Estimates from a network trained on simulations for materials that may not exist (not calculations).

rhombohedral GaF₃(011̄2)/cubic Pd₃Sn(111) interface by ML-r2SCAN+rVV10 (remark: this method failed a lab check) => work of separation 0.69 J/m²
Fm-3m Rh(110) on P63/mcm Hf5Si3(10-10) by ML-r2SCAN+rVV10 (remark: this method failed a lab check) => work of separation 5.99 J/m²
tetragonal BaTiO₃(100)/monoclinic ZrTe₃(001) interface by ML-r2SCAN+rVV10 (remark: this method failed a lab check) => work of separation 0.42 J/m²
trigonal InSiTe₃(0001)/Se₂O₅(100) (P2₁) interface, fit 2 by ML-r2SCAN+rVV10 (remark: this method failed a lab check) => work of separation 0.19 J/m²
I4/mcm Pt3Ge(101) on P6/mmm NbAu2(10-10), fit 4 by ML-r2SCAN+rVV10 (remark: this method failed a lab check) => work of separation 4.57 J/m²
fcc Pt(110)/tetragonal Ba₂ZnN₂(001) interface by ML-r2SCAN+rVV10 (remark: this method failed a lab check) => work of separation 2.24 J/m²
monoclinic CuAl(101̄)/orthorhombic antiperovskite Sr₃SiO(010) interface by ML-r2SCAN+rVV10 (remark: this method failed a lab check) => work of separation 1.59 J/m²
orthorhombic Sr₃As₄(010)/cubic PbSe(110) interface by ML-r2SCAN+rVV10 (remark: this method failed a lab check) => work of separation 0.75 J/m²
tetragonal MgF₂(101)/orthorhombic ScAlN₂(010) [wurtzite (10-10)] interface by ML-r2SCAN+rVV10 (remark: this method failed a lab check) => work of separation 1.40 J/m²
rock-salt KF(100)/cubic ZrO₂(110) interface, fit 4 by ML-r2SCAN+rVV10 (remark: this method failed a lab check) => work of separation 0.83 J/m²
trigonal NiTe₂(0001)/hexagonal WB₂(0001) interface by ML-r2SCAN+rVV10 (remark: this method failed a lab check) => work of separation 2.54 J/m²
orthorhombic CaZrO₃(001)/rhombohedral ZnSnF₆(011̄2) interface, fit 2 by ML-r2SCAN+rVV10 (remark: this method failed a lab check) => work of separation 1.33 J/m²
anti-PbCl2-type Cs₂S(001)/hexagonal Dy(101̄1) interface by ML-r2SCAN+rVV10 (remark: this method failed a lab check) => work of separation 0.84 J/m²
tetragonal Pb₂ZrTiO₆(110) [perovskite (100)]/monoclinic HfS₃(001) interface by ML-r2SCAN+rVV10 (remark: this method failed a lab check) => work of separation 0.42 J/m²
zinc-blende ZnTe(100)/hexagonal MoTe₂(0001) interface by ML-r2SCAN+rVV10 (remark: this method failed a lab check) => work of separation 0.28 J/m²
orthorhombic LaGaO₃(100)/tetragonal CuInS₂(110) interface by ML-r2SCAN+rVV10 (remark: this method failed a lab check) => work of separation 1.24 J/m²